# Neural-network predictions for materials that may not exist (not first-principles results)

We ran ML-r2SCAN+rVV10 on Pt(110) [Fm3̄m] on top of BeSe(110) [F4̄3m] (remark: this method failed a lab check) and found that its ideal work of separation (W_sep) is 1.78 J m-2. When the BaTa(0001) surface (No. 166) is calculated with ML-RPBE, the adsorption energy of atomic sulfur at the GGA-RPBE level is -2.52 eV. When La2MnHfO6 (P21/c) is calculated with ML-hybrid DFT (HSE06), the optical permittivity ε_opt is 4.32. When SnTe(110) [Fm3̄m] on top of WSi₂(001) [I4/mmm] is calculated with ML-r2SCAN+rVV10 (remark: this method failed a lab check), the ideal work of separation (W_sep) is 1.32 J m-2. We ran ML-DFT (r2SCAN) on Mg₂AsN₃ (No. 36) and found that its static dielectric constant is 8.7. When the Tl(101̄0)/GaS monolayer contact is calculated with ML-r2SCAN+rVV10, the energy per unit area to separate the interface into unrelaxed slabs is 0.29 J m-2. When amorphous Si93Nb7 oxide is calculated with ML-DFT (r2SCAN) (remark: a learned potential made the glass), the static k value is 4.11. We ran ML-DFT (r2SCAN) on W and Re on each other's sites in W9Re (R-3m) (charge: 0) and found that its site-exchange energy for two neighboring atoms is -0.06 eV. We ran ML-DFT (r2SCAN) on Cu₂ZnGeOS₃ (No. 1) (temperature: 300) and found that its average lattice thermal conductivity κ_L at 300 K without isotope scattering (Boltzmann transport equation, r2SCAN) is 5.5 W/(m·K). When amorphous Dy0.6Si0.4O1.7 on GaN is calculated with ML-r2SCAN with hybrid band edges (remark: a learned potential made the glass; this method failed a lab check; 4f levels left out), the electron tunneling barrier is 2.51 eV. We ran ML-hybrid DFT (HSE06) on ordered Hf₀.₅Ti₀.₅N (No. 7) and found that its predicted band gap is 0.00 eV. When the Li₂O(111) [Fm3̄m]/AgLaOS(001) [P4/nmm] interface is calculated with ML-r2SCAN+rVV10 with HSE06 band edges, the valence band offset ΔE_v (positive if lower in AgLaOS) is -1.33 eV. When Li₈Nb₂W₃O₁₈ (No. 1) is calculated with ML-DFT (r2SCAN), the bulk elastic modulus is 84 GPa. We ran an ML model of a learned potential on amorphous Si89Mg8Y3 oxynitride with 39% N and found that its ρ_mass is 2.73 g cm⁻³. We ran ML-DFT (r2SCAN) on the Zn₃Ru₄In(211) surface (No. 229) and found that its specific surface energy is 1.86 J m-2. We ran ML-DFT (r2SCAN) on ordered Mg₀.₅Hg₀.₅Te (No. 160) and found that its predicted band gap is 0.62 eV. When a-GeAsSeS (atomic ratio Ge:As:Se:S = 11:66:8:15) is calculated with ML-r2SCAN+D3 (remark: a learned potential made the glass), the per-atom formation energy is 0.03 eV atom⁻¹. We ran ML-HSE06 with spin–orbit coupling on MgZnO (Mg content 25%)/In₀.₁₈₇₅Al₀.₆₂₅Ga₀.₁₈₇₅N, coherently strained to (101̄0)-oriented GaN (remark: this method failed a lab check) and found that its conduction band offset ΔE_c (positive if lower in Mg₀.₂₅Zn₀.₇₅O) is 0.16 eV. When HoMg(111) [Pm3̄m] on top of BaTiO₃(010) [Amm2], lattice match 3 is calculated with ML-r2SCAN+rVV10 (remark: this method failed a lab check), the ideal work of separation (W_sep) is 2.48 J m-2. When ScCo/6H-SiC(0001̄) is calculated with ML-r2SCAN with HSE06 band edges (remark: this method failed a lab check), the Φ_Bn is 1.37 eV. We ran ML-r2SCAN with HSE06 band edges on WP2 on AlN(0001) (remark: this method failed a lab check) and found that its Φ_Bn is 2.31 eV. When BaLa2ZnO5 (I4/mcm) is calculated with ML-G0W0 with spin-orbit coupling, the predicted band gap is 5.16 eV. We ran ML-r2SCAN with HSE06 band edges on Li on Ca's site in SrCaSi (Pnma) (in the growth that favours it most) (remark: further charges may be stable) and found that its defect formation energy with E_F halfway between the VBM and CBM is 0.45 eV. We ran ML-HSE06 with spin–orbit coupling on In0.125Al0.25Ga0.625P/In0.75Al0.25P on In0.175Ga0.825As(001) (remark: this method failed a lab check) and found that its valence band offset ΔE_v (positive if lower in In₀.₇₅Al₀.₂₅P) is 0.18 eV.